In0.375Ga0.625As0.375P0.625/In0.0625Al0.3125Ga0.625P heterojunction (substrate: GaAs(001)) | ML-HSE06+SOC (remark: this method failed a lab check) | hole barrier from the first layer into the second: 0.26 eV
MgGa2O4 (space group Fd-3m), interstitial H | an ML model of the study of a defect (r²SCAN, against HSE06's band edges) (remark: further charges may be stable) | defect's formation energy in mid-gap, under the growth that favours it: 0.93 eV